Estimated by a model fitted to DFT

- I41md NbP(001) on I4/mmm TiAl3(001): ML-estimated r2SCAN+rVV10 work of separation 4 J/m²
- Cmce Ga(001) on Fm-3m NiSi2(110): ML-estimated r2SCAN+rVV10 work of separation 1.5 J/m²
- orthorhombic V3B4 (110)/tetragonal Ni3P (110): ML-estimated r2SCAN+rVV10 work of separation 4.3 J/m²
- cubic InAs (100)/cubic CsCl (100): ML-estimated r2SCAN+rVV10 work of separation 0.9 J/m²